1. CaGd2O6 [P-31m], Gd on Ca's site: ML-DD-RSH-CAM (remark: further charges may be stable) ε(+/0) − E_v 4.85 eV
2. AgInTe2 [I-42d], Rh on In's site: ML-r²SCAN+rVV10 with HSE06 band edges (remark: further charges may be stable) ε(0/-) − E_v 0.57 eV
3. amorphous Si60Ca27Hf13 oxide: ML-r²SCAN+rVV10 (remark: a learned potential made the glass) E-modulus 75 GPa
4. Ba₀.₅Sr₀.₅Hf₀.₅Sn₀.₅O₃–LaLuO₃ heterointerface (substrate: PbZr₀.₂₅Hf₀.₇₅O₃(001)): an ML model of a dielectric-dependent hybrid with spin–orbit coupling (remark: this method failed a lab check) barrier height for holes going from Ba₀.₅Sr₀.₅Hf₀.₅Sn₀.₅O₃ to LaLuO₃ -0.92 eV
5. Ba₉In₂NiSb₂N₃ [Cmmm, orthorhombic]: ML-r²SCAN+rVV10 bulk elastic modulus 36.5 GPa
6. AgPF₆(0001) surface [R-3, rhombohedral], from the bulk band edges: ML-DFT-r2SCAN VBM depth below vacuum 7.73 eV
7. Ta11Rh5Sn [P4/nmm], (001) surface: ML-r²SCAN+rVV10 vacuum work function 4.58 eV
8. V5Si3N [P63/mcm], (21-32) surface: ML-DFT-r2SCAN surface energy σ 2.50 J m-2
9. Sr₃CaTh₆O₁₆ [Pmmn, orthorhombic]: ML-DFT-r2SCAN static k value 21.4
10. KMgF₃(110) with a Pt₃Sn(111) overlayer: ML-r²SCAN+rVV10 with HSE06 band edges electron barrier height 3.93 eV
11. AgNiCo₄S₈ [Pnma, orthorhombic]: ML-DFT-r2SCAN formation energy from the elements -0.46 eV per atom
12. Fm-3m CaS(100)/P-43m Cu₃TaSe₄(100) stack: ML-r²SCAN+rVV10 with HSE06 band edges barrier height for holes going from CaS to Cu₃TaSe₄ -0.11 eV